Rough figures, taken from calculations and perturbed at random

Compound	Space group	Case	Theory	Remark	Result
MgO	Fm-3m	V_Mg defect next to a vacancy on the O sublattice	approximate HSE06	-	energy of the -1/-2 transition above the valence band top 5.51 eV
wurtzite AlN	P63mc	complex of Li at a site normally held by Al and the Li-on-Al substitution at nearest-neighbour separation	approximate HSE06	Li_Al–Li_Al can rearrange into a lower defect	ε(-2/-3) above the valence band maximum 2.04 eV